Machine-learning estimates, not calculations

Task: estimate the surrogate HSE06 result for La on Zr's site next to Re on Zr's site in HfZrO4 (space group Pc) (an ordered alloy) (remark: shallow levels aren't counted).
Answer: transition level above valence band (0/-1) 3.77 eV

Q: What does ML-predicted HSE06 give for As on Y's site next to N on O's site in bixbyite Y2O3 (remark: shallow levels aren't counted)?
A: The transition level above valence band (+4/+3) is 1.42 eV.

Q: What does estimated HSE06 give for the nearest-neighbour pair of the Br-on-N substitution and a single C interstitial in β-Si3N4 (remark: shallow levels aren't counted)?
A: The +1/0 ionization level above the VBM is 2.11 eV.

Q: What does ML-predicted HSE06 give for Hf on Zr's site next to Sn on Zr's site in monoclinic ZrO2 (remark: shallow levels aren't counted)?
A: The thermodynamic charge transition level (0/-2) from the valence band is 4.18 eV.

Q: What does estimated HSE06 give for one Al atom in place of a host Hf atom immediately neighbouring an empty Hf lattice site in polar orthorhombic HfO2 (remark: shallow levels aren't counted)?
A: The ε(-2/-3) − E_V is 1.96 eV.

Task: estimate the estimated HSE06 result for As substituting for F adjacent to Ge on the Ca sublattice in fluorite CaF2 (remark: shallow levels aren't counted).
Answer: E(0/-2) − E_VBM 6.21 eV

Q: What does ML-predicted HSE06 give for Sn at a site normally held by Ga in the first coordination shell of Mo on the Ga sublattice in β-Ga2O3 (remark: shallow levels aren't counted)?
A: The location of ε(+2/+1) above the valence band edge is 2.8 eV.

Task: estimate the surrogate HSE06 result for an extra Li atom between lattice sites with substitutional Sr on the Ga site as its nearest neighbour in hexagonal GaN (remark: shallow levels aren't counted).
Answer: +1/0 thermodynamic level (from VBM) 0.33 eV